Surrogate-model predictions

We ran surrogate r2SCAN+rVV10 on the molybdenum disilicide (001) (molybdenum disilicide type)–beryllium (0001) interface (remark: this method has passed no lab check, and failed one on pairs that react) and found that its work of separation is 2.43 J/m². When P63/mmc Sr(0001) on P-1 HfZrO4(001) [baddeleyite (001)] is calculated with surrogate r2SCAN+rVV10 (remark: this method failed a lab check: work of separation), the work of separation is 1.42 J/m². We ran surrogate r2SCAN+rVV10 on cubic dysprosium dihydride (111) on top of cubic carbon (100) (remark: this method failed a lab check: work of separation) and found that its work of separation is 3.77 J/m². We ran surrogate r2SCAN+rVV10 on hexagonal Sc₅Ge₃ (101̄0) on top of hexagonal niobium nitride (101̄1) and found that its work of separation is 3.55 J/m². We ran surrogate r2SCAN+rVV10 on P4/mmm NbIr(101) on I4/mcm Ta2Ni(110) and found that its work of separation is 5.24 J/m². We ran surrogate r2SCAN+rVV10 on tetragonal CuMnAs (100) on top of α-Pt₂Si (112) and found that its work of separation is 2.54 J/m². We ran surrogate r2SCAN+rVV10 on tetragonal tungsten disilicide (110) on top of MAX-phase Ti₂GaN (0001) and found that its work of separation is 5.17 J/m². We ran surrogate r2SCAN+rVV10 on P-3m1 Sc2C(10-10) on R3m MoS2(0001) (remark: this method failed a lab check: work of separation) and found that its work of separation is 1.74 J/m².